Estimates, from a fitted model

Columns: ML-estimated ΔH_f [eV/atom]; ML-estimated room-temperature thermal conductivity [W/(cm K)]; ML-estimated bulk modulus [gigapascals]; ML-estimated hardness [GPa]
SnMnCeO5 is -2.63, 0.033, 151, 9.0
Ga4C3 is 0.16, 0.10, 141, 9.2
Fe6Zn7Nb9 is -0.15, 0.12, 170, 8.4
TlO2 is -0.57, 0.060, 146, 4.05
Ir4O5 is -0.60, 0.17, 271, 13.6
PrNaCs2Cl6 is -2.49, 0.0066, 20.3, 0.74
Mg0.18Gd1.82O3 (C2/m) is -3.73, 0.024, 140, 7.8
SrLiN is -0.60, 0.034, 60, 4.34
CoIn2O4 is -1.75, 0.078, 177, 8.3
Ni2O is -0.62, 0.24, 179, 4.52
Rb2Si3 is -0.14, 0.015, 21.4, 2.26
LiNaSe is -1.35, 0.029, 31.5, 1.03
Ga6Al3Er4 is -0.61, 0.20, 78, 3.93
LiH2SCl is -0.92, 0.016, 16.5, 0.71
La7Se10 is -2.26, 0.015, 72, 2.52
AsNCl2 is -0.28, 0.016, 9.9, 0.60
W16Se7 is -0.14, 0.09, 95, 5.3
Bi2Te2.8Se0.2I0.006 is -0.17, 0.011, 35.9, 0.94
SnCu2 is -0.05, 0.9, 103, 4.05
B2 MgYb is -0.14, 0.31, 28.8, 0.71
RhSi2 is -0.50, 0.42, 183, 9.0
CsBC4NF9 is -1.79, 0.011, 9.9, 1.49
LaNaRb2Cl6 is -2.44, 0.0079, 18.5, 0.69
Ta2O is -1.38, 0.17, 271, 10.5